ML-HSE06 gives Cs2CrBr2Cl2 (P21/c) an estimated band gap E$_{g}$ of 3.14 eV.
ML-r²SCAN+rVV10 with HSE06 band edges predicts that ZrSi(001) on SrS(100) (remark: this method failed a lab check) has an electron Schottky barrier of 0.79 eV.
ML-r²SCAN+rVV10 gives bilayer Re3Se4I (remark: this method failed a lab check) a work of adhesion (W$_{ad}$) of 0.325 J/m2.
ML-r²SCAN+rVV10 with HSE06 band edges predicts that the Si-terminated La$_{2}$SiO$_{5}$(010) (X1 oxyorthosilicate type)–Mo(110) interface has an electron Schottky barrier of 1.86 eV.
ML-r2SCAN predicts that the interface between crystalline Ni$_{3}$W and amorphous HfSiO$_{4}$, interfacial oxygen 2 nm⁻² (remark: a learned potential made the glass) has an unrelaxed work of separation of 1.56 J/m2.
ML-r²SCAN+rVV10 gives a (10$\bar{1}$)-oriented monoclinic FeSbAs surface (No. 14) a work function Φ of 4.76 eV.
ML-r²SCAN with hybrid band edges predicts that amorphous Hf0.6Si0.4O2 on GaAs (remark: a learned potential made the glass; this method failed a lab check) has a conduction-band offset ΔE$_{c}$ (barrier for electrons) of 2.67 eV.
an ML model of a dielectric-dependent hybrid + SOC gives Ba0.5Pb0.5TiO3/SrSn0.5Ti0.5O3 on SrZr0.5Ti0.5O3(001) (remark: this method failed a lab check) a conduction band offset E$_{c}$(second layer) − E$_{c}$(first layer) of 1.40 eV.
ML-r2SCAN predicts that a (0001)-oriented trigonal KAg$_{3}$Cd(CN)$_{6}$ surface (No. 149) has a γ$_{surf}$ of 0.18 J/m2.
ML-r²SCAN+rVV10 with HSE06 band edges gives the Ag$_{2}$O(110)/CdTe(110) heterojunction a valence band offset E$_{v}$(film) − E$_{v}$(substrate) of -0.24 eV.
ML-r2SCAN predicts that orthorhombic Li$_{2}$NiB (lithium nickel boride) (No. 62) has a bulk modulus of 68 GPa.
ML-r²SCAN+rVV10 predicts that Bi-Mg-Y-O glass (cation ratio Bi:Mg:Y = 80:15:5) (remark: a learned potential made the glass) has an E$_{form}$ of -1.57 eV atom⁻¹.